Calculated results with some random noise added

## orthorhombic Si2N2O, nearest-neighbor pair of substitutional phosphorus on the silicon sublattice and carbon at a nitrogen site
approximate HSE06 results
remark: some electrons of P_Si(-3) may be the host's own
binding energy (positive if they attract) (Fermi level at the conduction band's bottom): -1.73 eV

## alpha-Al2O3, Ca atom occupying an Al site next to a Mg_Al substitution
approximate HSE06 results
remark: the host may rearrange around Ca_Al–Mg_Al(+2)
association energy for Ca_Al(+1) + Mg_Al(+1) → Ca_Al–Mg_Al(+2): 0.84 eV

## ZB GaAs, Mg on the Ga sublattice with Ga on the As sublattice as its nearest neighbour
approximate HSE06 results
binding energy (positive if they attract) (Ga_As(+1) + Mg_Ga(-1) → Ga_As–Mg_Ga(0)): 0.66 eV

## hafnon, HfSiO4, N at a site normally held by O directly beside Ti substituting for Hf
approximate HSE06 results
binding energy of the complex formed via N_O(+1) + Ti_Hf(0) → N_O–Ti_Hf(+1): 0.94 eV

## wurtzite AlN, substitutional O on the N site next to B substituting for Al
approximate HSE06 results
energy released by the reaction B_Al(0) + O_N(0) → B_Al–O_N(0): 1.12 eV

## wurtzite GaN, Sn on Ga's site next to a vacancy of N
approximate HSE06 results
binding energy (positive if they attract) (between neutral defects): 1.29 eV

## silicon, nearest-neighbor pair of Ge substituting for Si and substitutional Au on the Si sublattice
approximate HSE06 results
E_B (neutral): 0.08 eV

## monoclinic HfO2, La in place of one Hf atom paired with a Mg atom occupying a Hf site
approximate HSE06 results
remark: the host may rearrange around La_Hf–Mg_Hf(0)
binding energy, neutral complex from neutral partners: 1.34 eV